Estimated by a model fitted to DFT

tetragonal WSi₂(110) deposited on rhombohedral Ca₂AsI(0001) was studied in ML-r2SCAN+rVV10 (remark: this method failed a lab check: work of separation), where its work of interfacial separation equals 0.59 J/m2.

Within ML-r2SCAN+rVV10, A15 Nb₃Au(110) deposited on bcc Li(110) is found to have a work of interfacial separation of 2.24 J/m2.

Fm-3m Pd(100) on Fm-3m CoSi2(111) was studied in ML-r2SCAN+rVV10, where its work of interfacial separation equals 4.13 J/m2.

Within ML-r2SCAN+rVV10, cubic ScAl₃(111) deposited on aragonite-type LaBO₃(011) (remark: this method failed a lab check: work of separation) is found to have a work of interfacial separation of 1.25 J/m2.

Pnma YScO3(100) on Pnma Sb2S3(100) was studied in ML-r2SCAN+rVV10, where its work of interfacial separation equals 0.57 J/m2.

tetragonal ZrSiS(001) deposited on cubic TiC(100) was studied in ML-r2SCAN+rVV10, where its work of interfacial separation equals 0.48 J/m2.

Within ML-r2SCAN+rVV10, tetragonal NbP(001) deposited on trigonal NiTe₂(0001) is found to have a work of interfacial separation of 2.73 J/m2.

AlB2-type YSi₂(101̄0) deposited on antiperovskite Ti₃AlN(100) was studied in ML-r2SCAN+rVV10, where its work of interfacial separation equals 3.6 J/m2.

Within ML-r2SCAN+rVV10, cubic TiC(100) deposited on cubic KBr(100) (remark: this method failed a lab check: work of separation) is found to have a work of interfacial separation of 0.27 J/m2.

Within ML-r2SCAN+rVV10, cubic ZnSe(110) deposited on monoclinic LaTaO₄(100) is found to have a work of interfacial separation of 0.75 J/m2.

Within ML-r2SCAN+rVV10, Cu₃Au(111)/quartz-structured GeO₂(0001) (remark: this method failed a lab check: a work of adhesion's change between two substrates) is found to have a work of separation (WoS) of 0.64 J/m2.

orthorhombic RuB₂(110) deposited on cubic SrPd₂(110) was studied in ML-r2SCAN+rVV10, where its work of interfacial separation equals 3.35 J/m2.

Within ML-r2SCAN+rVV10, monoclinic TiO(201) deposited on cubic NiAl(110) is found to have a work of interfacial separation of 2.32 J/m2.

B₂₇-TiB(001) deposited on rhombohedral CsICl₂(112̄0) was studied in ML-r2SCAN+rVV10 (remark: this method failed a lab check: work of separation), where its work of interfacial separation equals 2.03 J/m2.

orthorhombic Ti₃B₄(001) deposited on rhombohedral CaCO₃(0001) was studied in ML-r2SCAN+rVV10 (remark: this method failed a lab check: work of separation), where its work of interfacial separation equals 1.07 J/m2.

tetragonal W₂B(001) deposited on marcasite-type OsSb₂(010) was studied in ML-r2SCAN+rVV10 (remark: this method failed a lab check: work of separation), where its work of interfacial separation equals 3.45 J/m2.

hcp Os(0001) deposited on WC-type ZrTe(101̄0) was studied in ML-r2SCAN+rVV10, where its work of interfacial separation equals 1.78 J/m2.

Within ML-r2SCAN+rVV10, Pm-3m CuAu3(111) on Pm-3m NdCd(111) is found to have a work of interfacial separation of 2.94 J/m2.

Within ML-r2SCAN+rVV10, CuPd(110) on HfO2(111) (baddeleyite structure) (remark: this method failed a lab check: a work of adhesion's change between two substrates) is found to have a work of separation (WoS) of 1.21 J/m2.

Within ML-r2SCAN+rVV10, Pm-3m K3OI(110) on Ima2 Ca2Al2O5(010) is found to have a work of interfacial separation of 0.38 J/m2.

Pm-3n Mo3Si(110) on F-43m ErNiSb(110) was studied in ML-r2SCAN+rVV10 (remark: this method failed a lab check: work of separation), where its work of interfacial separation equals 3.08 J/m2.

FeB-type ZrGe(010) deposited on hexagonal NbAu₂(101̄1) was studied in ML-r2SCAN+rVV10, where its work of interfacial separation equals 3.02 J/m2.

Within ML-r2SCAN+rVV10, Pm-3m CoAl(110) on R-3m TlBiTe2(0001) (remark: this method failed a lab check: work of separation) is found to have a work of interfacial separation of 0.79 J/m2.

hexagonal NiSb(0001) deposited on trigonal ThCu₂P₂(0001) was studied in ML-r2SCAN+rVV10 (remark: this method failed a lab check: work of separation), where its work of interfacial separation equals 2.85 J/m2.

trigonal Ta₂C(0001) deposited on L12 Ni₃Si(111) was studied in ML-r2SCAN+rVV10, where its work of interfacial separation equals 5.32 J/m2.

bcc K(110) deposited on pyrite-type PdAs₂(110) was studied in ML-r2SCAN+rVV10, where its work of interfacial separation equals 1.22 J/m2.

trigonal HfTe₂(0001) deposited on monoclinic Nb₆C₅(021) was studied in ML-r2SCAN+rVV10, where its work of interfacial separation equals 1.14 J/m2.

body-centered tetragonal In(001) deposited on tetragonal Sr₂ZnN₂(110) was studied in ML-r2SCAN+rVV10 (remark: this method failed a lab check: work of separation), where its work of interfacial separation equals 1.1 J/m2.

TiO₂(110) (P4₂/mnm) deposited on trigonal MgAl₂C₂(0001) was studied in ML-r2SCAN+rVV10, where its work of interfacial separation equals 1.12 J/m2.

Within ML-r2SCAN+rVV10, Li(110)/rutile-structured GeO₂(110) (remark: this method failed a lab check: a work of adhesion's change between two substrates) is found to have a work of separation (WoS) of 2.36 J/m2.

Pnnm Pd2B(101) on P63/mmc V2AlC(0001) was studied in ML-r2SCAN+rVV10, where its work of interfacial separation equals 4.74 J/m2.

orthorhombic CaTiO₃(010) deposited on tetragonal Cu₂WS₄(001) was studied in ML-r2SCAN+rVV10, where its work of interfacial separation equals 0.49 J/m2.